crystal & space group & system & method & remark & result \\
\hline
GaTi$_{4}$C$_{3}$ MAX phase & - & (10$\bar{1}$0) facet & ML-DFT (LDA) & - & workfunction 4.1 eV \\
TiO2 & I41/amd & V on Ti's site & ML-DFT-HSE06 & further charges may be stable & (0/−) charge transition level above the VBM 2.7 eV \\
Sr6Zr4MnPtO18 & P-3m1 & - & ML-DFT-r2SCAN & - & ΔH$_{f}$ -3.1 eV/atom \\
AgTeO3 & R3 & - & ML-DFT-r2SCAN & - & hole effective mass 2.9 m₀ \\
triclinic Nd$_{3}$Be$_{15}$InMoS$_{22}$ & P$\bar{1}$, no. 2 & - & ML-r²SCAN, over all directions & - & average electron effective mass 4 m₀ \\
V$_{2}$AlC (0001) [P6$_{3}$/mmc] on a CaAgP (10$\bar{1}$0) [P$\bar{6}$2m] substrate & - & - & ML-r²SCAN+rVV10 with HSE06 band edges & this method failed a lab check & Φ$_{Bn}$ -0.1 eV \\
rhombohedral Al$_{4}$BiSb$_{3}$ & R3m, no. 160 & V$_{Al}$[0] center, Al-rich chemical potentials & ML-r²SCAN+rVV10 & - & ΔE$_{f}$ 2.2 eV \\
Y$_{2}$BiO$_{2}$ (101) [I4/mmm] on top of CdS (110) [F$\bar{4}$3m] & - & - & ML-r²SCAN+rVV10 & this method failed a lab check & ideal work of separation (W$_{sep}$) 0.9 J m-2 \\